Estimated by a model fitted to DFT

{"formula": "CoSn2(101)/TaNi2(001) interface", "xc": "ML-r²SCAN+rVV10", "work of separation [J/m²]": 3.17}
{"formula": "Imm2 Cu2SnTe3(010) on P63/mmc Zr(0001)", "xc": "ML-r²SCAN+rVV10", "work of separation [J/m²]": 2.36}
{"formula": "PtAl(110)/Ge(110) interface", "xc": "ML-r²SCAN+rVV10", "remark": "this method failed a lab check: work of separation", "work of separation [J/m²]": 2.51}
{"formula": "Pm-3m TlCl(110) on I4/mmm Ba2ZrO4(001)", "xc": "ML-r²SCAN+rVV10", "work of separation [J/m²]": 0.59}
{"formula": "Cr(111)/Hf2Te(001) interface", "xc": "ML-r²SCAN+rVV10", "work of separation [J/m²]": 1.79}
{"formula": "ScB2(11-20)/LaCu2(0001) interface", "xc": "ML-r²SCAN+rVV10", "work of separation [J/m²]": 3.24}
{"formula": "V3B2(100)/Pb(111) interface", "xc": "ML-r²SCAN+rVV10", "work of separation [J/m²]": 2.49}
{"formula": "TiTc(110)/TiO2(100) [P42/mnm] interface", "xc": "ML-r²SCAN+rVV10", "remark": "this method failed a lab check: work of separation", "work of separation [J/m²]": 2.13}